Machine-learning estimates, not calculations

Formula, Functional, Remark, Work of separation [J m-2]
scandium monosilicide (010) (Cmcm) grown on PdCu₃(110) (Pm3̄m), ML-r2SCAN+rVV10, -, 3.59
AgLaOS(001) (P4/nmm) grown on copper scandium oxide (112̄0) (P6₃/mmc), ML-r2SCAN+rVV10, -, 1.21
Fe₃Al₂Si₄(010) (Cmcm) grown on aluminum antimonide (110) (F4̄3m), ML-r2SCAN+rVV10, this method failed a lab check: work of separation, 1.69
titanium(0001) (P6₃/mmc) grown on rubidium telluride (110) (Fm3̄m), ML-r2SCAN+rVV10, this method failed a lab check: work of separation, 0.89
Cmcm YGe3(001) on Immm Sr2PdO3(001), ML-r2SCAN+rVV10, this method failed a lab check: work of separation, 0.97
C2/m CuAl(001) on Ibam SiS2(010), ML-r2SCAN+rVV10, this method failed a lab check: work of separation, 0.56
Pnma Ir2Si(100) on F-43m GaAs(100), ML-r2SCAN+rVV10, this method failed a lab check: work of separation, 2.9
C2/m MgV2O6(001) on R-3m NaRhO2(10-14), ML-r2SCAN+rVV10, -, 1.04